Properties predicted by machine learning for possibly hypothetical materials (not calculations).

According to ML-HSE06, triclinic Ca2CoScO5 in No. 1 has an estimated bandgap energy of 2.68 eV.

At the ML-HSE06 level, monoclinic CdC6O4Cl2·3H2O in No. 15 shows an estimated bandgap energy of 2.70 eV.

According to ML-HSE06, orthorhombic Sr2NaMnO6 in No. 29 has an estimated bandgap energy of 1.44 eV.

According to ML-GW (G₀W₀@r2SCAN), In2SeS5 in P1 has an estimated bandgap energy of 3.03 eV.